tetragonal FePt(001)/delafossite PtCoO$_2$(0001) interface
functional: ML-r2SCAN+rVV10
remark: this method failed a lab check
work of separation W$_{sep}$: 6.5 J/m²

a-Al$_2$O$_3$ with an IrLa metal gate, with 2 O/nm² at the interface
functional: ML-DFT-r2SCAN
remark: a learned potential made the glass; this method failed a lab check
effective work function of the metal on the dielectric: 3.3 eV

Zr2Ni on GaN(0001)
functional: ML-r2SCAN with HSE06 band edges
remark: this method failed a lab check
electron injection barrier: 0.7 eV

AsSF (P2$_1$/m), N$_{S}$
functional: ML-r2SCAN+rVV10 with HSE06 band edges
remark: further charges may be stable
E(-/0) - E$_{VBM}$: 1.4 eV

BaAuZn (Immm)
functional: ML-DFT-r2SCAN
E$_f$: -0.6 eV atom⁻¹

ZrCr$_2$/Si(111)
functional: ML-r2SCAN with HSE06 band edges
remark: this method failed a lab check
electron injection barrier: 0.3 eV

amorphous Hf0.7Ga0.3O1.35N0.34 on Si
functional: ML-r2SCAN with hybrid band edges
remark: a learned potential made the glass; this method failed a lab check
conduction band offset (barrier for electrons): 1.0 eV

Ba$_4$Zr$_{16}$Si$_9$Ge$_7$ (Fmmm)
functional: ML-DFT-r2SCAN
remark: without LO-TO splitting
top zone-centre optical mode: 366 cm-1

InAu2N3 (Cmc21), (010) surface
functional: ML-r2SCAN+rVV10
surface energy per unit area: 0.8 J/m²

CrNb$_2$Se$_6$ (P$\bar{1}$)
functional: ML-r2SCAN, from the Fermi surface
mean plasma frequency: 1.5 eV

ZrTi$_2$O$_5$(010) (C2/c), from the bulk band edges
functional: ML-r2SCAN+U
IP: 4.2 eV

amorphous Ge15Si25Ga20S40
functional: ML-r2SCAN+D3
remark: a learned potential made the glass
formation energy per atom: -0.3 eV atom⁻¹

TiNiCoGe (F-43m), neutral Co vacancy, Co-rich
functional: ML-DFT-r2SCAN
formation energy: 0.0 eV

InLuF$_6$ (R$\bar{3}$)
functional: ML-DFT-HSE06
optical dielectric constant: 2.1

C$_{10}$H$_{10}$N$_2$S$_6$Zn (C2/c), Si$_{N}$
functional: ML-DFT-HSE06
remark: further charges may be stable
E(-/0) - E$_{VBM}$: 2.2 eV

Cd in Mo at 600 K
functional: ML-DFT-r2SCAN
Gibbs free energy of grain boundary segregation: -1.0 eV

NaBaMnRuO6 (F-43m)
functional: ML-DFT-r2SCAN
bare plasma frequency ω$_{pl}$: 1.9 eV

Ir in Ru at 700 K
functional: ML-DFT-r2SCAN
Gibbs free energy of grain boundary segregation: -0.2 eV

PdTe$_2$/single-layer BiOCl
functional: ML-r2SCAN+rVV10
work of separation without relaxation: 0.2 J/m²

MgAl$_4$S$_7$ (Pmn2$_1$)
functional: ML-DFT-r2SCAN
m$_e$*: 0.5 m_e

melt-quenched amorphous Ge$_{10}$Sb$_{47}$Se$_{43}$
functional: ML-r2SCAN+rVV10
remark: a learned potential made the glass
ρ: 5.4 g/cm3

Li$_2$SnCl$_6$ (P$\bar{3}$1m), T/K = 300
functional: ML-r2SCAN+rVV10
lattice thermal conductivity without isotope scattering: 1.9 W/m-K

YIr on O-terminated diamond(001)
functional: ML-r2SCAN with HSE06 band edges
remark: this method failed a lab check
electron injection barrier: 4.4 eV

melt-quenched amorphous Ge$_{21}$Sb$_{14}$Se$_{65}$
functional: ML-r2SCAN+rVV10
remark: a learned potential made the glass
E: 16 GPa